Crystal	Space group	System	Method	Remark	Result
triclinic CaCu3Li3O3S2	P1	-	ML-r²SCAN+rVV10	-	estimated energy gap 0.00 eV
(021)-oriented monoclinic AgCu2Ti2 surface	Cm	-	an ML model of the study of adsorption in HSE06+D4 (starting from r²SCAN+rVV10's structures)	-	ΔE_ads of S (HSE06-D4) -3.41 eV
film of Cr2AlC(0001) (P63/mmc) on AlInAs2(112) (P-4m2) [zincblende (110)], fit 4	-	-	ML-r²SCAN+rVV10	this method failed a lab check	interface separation energy 2.93 J/m2
tetragonal C10H11NTe	I4/m	-	ML-r2SCAN	-	ε(0) 4.45
(001)-oriented triclinic BFHO4P surface	P-1	-	an ML model of the study of adsorption in HSE06+D4 (starting from r²SCAN's structures)	-	CO adsorption energy (HSE06+D4) -0.22 eV
cubic AlCu28In7Ni3Zn7	F-43m	-	ML-r2SCAN	-	electron-phonon resistivity at 300 K 11.8 uOhm cm
Nd4Dy2Bi3Sb9	R-3m	(10-11) surface	ML-r2SCAN	-	surface formation energy 0.66 J/m2
(2-1-13)-oriented rhombohedral FeMg2O6Pt surface	R3	-	ML-r2SCAN	-	ΔE_ads(CH3) at the r²SCAN level -0.70 eV
a-Al2O3/AgHf interface, with 2 O/nm² at the interface	-	-	ML-r2SCAN	a learned potential made the glass; this method failed a lab check	effective work function (EWF) 3.79 eV
NiAs(10-10) (P63/mmc) contact on Ge2Sb2Te5(0001) (P-3m1)	-	-	ML-r²SCAN+rVV10 with HSE06 band edges	this method failed a lab check	n-type Schottky barrier 0.19 eV
HfSi3 on amorphous HfO2	-	-	ML-r2SCAN	a learned potential made the glass	unrelaxed Wad 1.74 J/m2
(311)-oriented cubic La2O4Ra surface	Fd-3m	from the bulk band edges	ML-HSE06	-	ionisation energy 4.40 eV
P63/mmc C(0001) on Fm-3m CaS(100)	-	-	ML-r²SCAN+rVV10	this method failed a lab check	interface separation energy 0.32 J/m2
hexagonal K4ORb2	P-6m2	-	ML-r2SCAN	-	ΔEf -0.48 eV per atom
AlSr on amorphous ZrO2 with 2 O/nm² between them	-	-	ML-r2SCAN	a learned potential made the glass	unrelaxed Wad 2.81 J/m2
trigonal CoLaO6Ru	P312	-	ML-r²SCAN+U	-	ΔEf -1.90 eV per atom